Values estimated by a neural network for materials that may not exist.

ML-r²SCAN run on NiVBaLi2Na3As4 (space group P1) finished: predicted band gap = 0.35 eV
ML-r²SCAN run on Cu5Ni6Ge (space group Immm) finished: predicted band gap = 0.00 eV
ML-r²SCAN run on Y2RaF8 (space group C2/m) finished: predicted band gap = 7.71 eV
ML-r2SCAN+rVV10 run on Hf2Zr30P9C12N4 (space group P4332) finished: predicted band gap = 0.00 eV